formula	symmetry	functional	electronic polarisability [Å³ per formula unit]
C22H26CdN4O6	C2	ML-GGA-PBEsol	45
gadolinium pyrogermanate (Gd2Ge2O7)	P4_12_12	ML-r2SCAN and HSE06	16
Cu1 Ge1 O5 Si1	C2/c	ML-HSE	9
sodium holmium fluoride (NaHoF4)	P2_1/c	ML-r2SCAN and r2SCAN+rVV10	5.1
Ga7Se10	R32	ML-HSE	62
O8 P2 Si1 Sr1	C2/c	ML-r²SCAN	12
Co1 Cu1 Li2 O6 Si1	C2/m	ML-r2SCAN+U and HSE06	12
Sr4MgGe2N6	Fddd	ML-HSE	29
Cs8SnSb4	Fd-3m	ML-r2SCAN and r2SCAN+rVV10	85
Ba2RhTaO6	C2/m	ML-HSE	19
Ag1 F5 Zn1	C2/c	ML-HSE	11
La5Sc3S3O10	P31m	ML-r²SCAN	51
Ba4 Hf3 O10	Cmce	ML-HSE	32
Ga1 In1 N17 P9	P-1	ML-HSE	35
Bi1 La1 O3	Pcca	ML-r²SCAN	12
Sr6SbAsP2	P-1	ML-HSE	50
SrIn2(P2O7)2	R3	ML-r2SCAN+U and HSE06	25
Hf1 Mn2 S5 Sr2	C2/m	ML-HSE	33
Bi3 La2 O13 Ra1 Sc3	Pnma	ML-r²SCAN	46
F2 K3 O6 Rb1 Ta2	P-3m1	ML-r²SCAN	22
hafnium nitride iodide (HfNI)	P3m1	ML-r2SCAN and r2SCAN+rVV10	9
Cr3 In3 O25 Sb5 V2	P-1	ML-HSE	51
As1 K1 O4 Sr1	Pnma	ML-HSE	10
Ba3 Li4 S5 Se6 Sn3	Cmm2	ML-HSE	63